Surrogate-model predictions

Rh(001) on an OsO2(101) substrate was studied in estimated r²SCAN+rVV10 (remark: this method has passed no lab check, and failed one on pairs that react), where its interfacial work of separation equals 3.13 J/m2. Within estimated r²SCAN+rVV10, orthorhombic Hf3AlN(001) deposited on rock-salt ThP(100) is found to have an interfacial work of separation of 2 J/m2. cubic PdCu3(100) deposited on rosiaite-type PbSb2O6(10-12) was studied in estimated r²SCAN+rVV10 (remark: this method failed a lab check: work of separation), where its interfacial work of separation equals 1.81 J/m2. rhombohedral BaTiF6(10-10) deposited on scheelite-type CaZnF4(001) was studied in estimated r²SCAN+rVV10, where its interfacial work of separation equals 0.71 J/m2. α-Ta(110) deposited on tetragonal TaTe4(100) was studied in estimated r²SCAN+rVV10, where its interfacial work of separation equals 2.1 J/m2. orthorhombic Ir3Si4(100) deposited on cubic Si(100) was studied in estimated r²SCAN+rVV10 (remark: this method failed a lab check: work of separation), where its interfacial work of separation equals 3.48 J/m2. Within estimated r²SCAN+rVV10, cubic BaNbO3(100) deposited on cubic SiC2N4(100) (remark: this method failed a lab check: work of separation) is found to have an interfacial work of separation of 1.6 J/m2. tetragonal CuMnAs(100) deposited on hexagonal ZnS(10-10) was studied in estimated r²SCAN+rVV10 (remark: this method failed a lab check: work of separation), where its interfacial work of separation equals 1.08 J/m2. CsCl-type NdCd(110) deposited on hexagonal Na3Sb(10-10) was studied in estimated r²SCAN+rVV10 (remark: this method failed a lab check: work of separation), where its interfacial work of separation equals 0.74 J/m2. Within estimated r²SCAN+rVV10, P63/mmc Mg(10-10) on Pmmn TaNi3(010) is found to have an interfacial work of separation of 3.39 J/m2. hexagonal Nb2AlC(0001) deposited on hexagonal Pd2Si(0001) was studied in estimated r²SCAN+rVV10, where its interfacial work of separation equals 4.38 J/m2. Within estimated r²SCAN+rVV10, rhombohedral Pd20Te7(01-12) deposited on TiSi2(111) (Fddd) is found to have an interfacial work of separation of 2.81 J/m2. Within estimated r²SCAN+rVV10, Pm-3m BaMoO3(100) on Pm-3m TbMg(100) is found to have an interfacial work of separation of 3.13 J/m2. cubic Fe(111) deposited on L21 Co2FeAl(111) was studied in estimated r²SCAN+rVV10, where its interfacial work of separation equals 6.04 J/m2. Within estimated r²SCAN+rVV10, bcc Li(110) deposited on tetragonal GeO2(110) (remark: this method failed a lab check: work of separation) is found to have an interfacial work of separation of 2.36 J/m2. B27-TiB(101) deposited on hexagonal AlB2(0001) was studied in estimated r²SCAN+rVV10, where its interfacial work of separation equals 5.45 J/m2. Within estimated r²SCAN+rVV10, orthorhombic Ni2Ge(100) deposited on monoclinic SrSiO3(11-1) (remark: this method failed a lab check: work of separation) is found to have an interfacial work of separation of 0.8 J/m2. chalcopyrite MgGeAs2(001) deposited on pyrite-type PtAs2(100) was studied in estimated r²SCAN+rVV10, where its interfacial work of separation equals 1.66 J/m2. Within estimated r²SCAN+rVV10, tetragonal Ta2Ni(211) deposited on α-Ta(110) is found to have an interfacial work of separation of 4.95 J/m2. Within estimated r²SCAN+rVV10, P63/mmc YSF(10-10) on Fd-3m CoAl2O4(100) is found to have an interfacial work of separation of 1.45 J/m2. B2 YAg(100) deposited on SnSe(010) (Cmcm) was studied in estimated r²SCAN+rVV10 (remark: this method failed a lab check: work of separation), where its interfacial work of separation equals 2.51 J/m2. hexagonal WC(10-11) deposited on orthorhombic W2C(111) was studied in estimated r²SCAN+rVV10, where its interfacial work of separation equals 5.17 J/m2. trigonal BaMg2Bi2(10-11) deposited on trirutile MgSb2O6(001) was studied in estimated r²SCAN+rVV10, where its interfacial work of separation equals 2.01 J/m2. rhombohedral RbSmS2(10-14) deposited on orthorhombic Rh2S3(010) was studied in estimated r²SCAN+rVV10, where its interfacial work of separation equals 0.68 J/m2.